Surrogate-model predictions

{"compound": "Pm-3m PrCd(100) on Fd-3m Si(100)", "method": "ML-predicted r2SCAN+rVV10", "remark": "this method failed a lab check: work of separation", "work of separation W_sep [J/m^2]": 3.66}
{"compound": "film of monoclinic HfTe3(001) on monoclinic As2S3(010)", "method": "ML-predicted r2SCAN+rVV10", "remark": "this method failed a lab check: work of separation", "work of separation W_sep [J/m^2]": 0.24}
{"compound": "film of orthorhombic Ir2Si(100) on cubic AuZn(111)", "method": "ML-predicted r2SCAN+rVV10", "work of separation W_sep [J/m^2]": 3.49}
{"compound": "interface between Ce(111) and rutile-type OsO2(110)", "method": "ML-predicted r2SCAN+rVV10", "remark": "this method has passed no lab check, and failed one on pairs that react", "work of separation W_sep [J/m^2]": 4.92}